Neural-network predictions for real and hypothetical materials (not simulated directly)

CaMg2Bi2 (P-3m1) by ML-r2SCAN and r2SCAN+rVV10 -> εs 17
Ca3Mo2N6 (Imm2) by ML-r2SCAN -> εs 17